- rhombohedral SrGeF (R-3m): ML-r2SCAN meta-GGA estimated least direct gap slope with log volume -2.94 eV
- monoclinic C15H13IO3Mo (P21): ML-r2SCAN meta-GGA r2SCAN gap without the coupling 2.50 eV
- orthorhombic P2Ir9Pd20Pt5 (Cmmm): ML-r2SCAN meta-GGA estimated band gap with spin-orbit coupling 0.00 eV
- AuAs2O6 (C2/c): ML-r²SCAN+U shifted to the HSE06 gap refractive index at 589 nm (along c) 1.94